Values estimated by a neural network (not first-principles results).

[ML-HSE] AlFGeMgO4 in C2/c, O_{F} (remark: further charges may be stable): (0/-1) charge transition level above the VBM = 2.19 eV
[ML-r2SCAN with HSE06 band edges] AsP3Si2Zn2 in C2, C_{P} (remark: further charges may be stable): (0/-1) charge transition level above the VBM = 0.02 eV